| Crystal | Space group | Theory | Estimated band gap [eV] |
|---|---|---|---|
| Li2GeO3 | Cmc21 | ML-HSE06 | 5.66 |
| C6H6ClN5 | P21 | ML-r2SCAN+rVV10 | 3.10 |